Estimated by a model fitted to DFT

According to ML-predicted r²SCAN+rVV10, a film of SrCu2O2(100) on SnWO4(010) has a W_sep of 0.96 J/m2.
At the ML-predicted r²SCAN+rVV10 level, Im-3m W(110) on P2/c GdTaO4(001) (remark: this method failed a lab check: work of separation) shows a W_sep of 1.86 J/m2.
According to ML-predicted r²SCAN+rVV10, Bi(0001)/CaWO4(112) (remark: this method failed a lab check: a work of adhesion's change between two substrates) has a W_sep of 0.36 J/m2.
According to ML-predicted r²SCAN+rVV10, a film of TbNiSb(100) on Hg3S2Cl2(100) has a W_sep of 1.69 J/m2.
At the ML-predicted r²SCAN+rVV10 level, a film of PtSe2(0001) on PdHg(110) shows a W_sep of 0.8 J/m2.
At the ML-predicted r²SCAN+rVV10 level, a film of TaN(10-11) [P-6m2] on La3TaO7(001) (remark: this method failed a lab check: work of separation) shows a W_sep of 2.98 J/m2.
At the ML-predicted r²SCAN+rVV10 level, a film of Tb(10-10) on MoN(10-10) shows a W_sep of 3.69 J/m2.
According to ML-predicted r²SCAN+rVV10, a film of Co2MnAl(111) on KLaTe2(10-14) (remark: this method failed a lab check: work of separation) has a W_sep of 1.39 J/m2.
According to ML-predicted r²SCAN+rVV10, P4/mcc TaTe4(110) on Fddd Sc2Se3(001) (remark: this method failed a lab check: work of separation) has a W_sep of 0.27 J/m2.
According to ML-predicted r²SCAN+rVV10, a film of ScS(100) on SrMoO4(001) (remark: this method failed a lab check: work of separation) has a W_sep of 1.34 J/m2.
At the ML-predicted r²SCAN+rVV10 level, a film of Pd4S(110) on PdGe(101) shows a W_sep of 3.62 J/m2.
At the ML-predicted r²SCAN+rVV10 level, a film of Na(110) on NbRuSb(110) (remark: this method failed a lab check: work of separation) shows a W_sep of 1.37 J/m2.
At the ML-predicted r²SCAN+rVV10 level, Im-3m Nb(100) on I4/mmm In(110) shows a W_sep of 3.09 J/m2.
According to ML-predicted r²SCAN+rVV10, a film of PdSb2(100) on Na(100) has a W_sep of 1.15 J/m2.
According to ML-predicted r²SCAN+rVV10, a film of GaAs(100) on SrTiN2(001) has a W_sep of 1.27 J/m2.
At the ML-predicted r²SCAN+rVV10 level, a film of TiAl3(101) on Cd(0001) shows a W_sep of 1.92 J/m2.
According to ML-predicted r²SCAN+rVV10, P21/c Co2Al9(001) on I41md NbP(101) has a W_sep of 3.18 J/m2.
At the ML-predicted r²SCAN+rVV10 level, a film of Cu(100) on Sr2Ru3O10(10-1) shows a W_sep of 2.23 J/m2.
At the ML-predicted r²SCAN+rVV10 level, a film of Nb3Te(110) on Mo2GaC(0001) shows a W_sep of 4.92 J/m2.
According to ML-predicted r²SCAN+rVV10, a film of Rh(111) on PdSi(101) has a W_sep of 3.83 J/m2.
At the ML-predicted r²SCAN+rVV10 level, a film of ZnGa2O4(100) on Ag2SO4(011) shows a W_sep of 1.05 J/m2.
According to ML-predicted r²SCAN+rVV10, a film of Si(100) on SrN2O6(100) has a W_sep of 1.58 J/m2.
According to ML-predicted r²SCAN+rVV10, I41/amd Sn(101) on I4/mmm Pr2O2Te(101) (remark: this method failed a lab check: work of separation) has a W_sep of 0.72 J/m2.
According to ML-predicted r²SCAN+rVV10, a film of HfSe3(001) on cubic GaN(110) has a W_sep of 0.39 J/m2.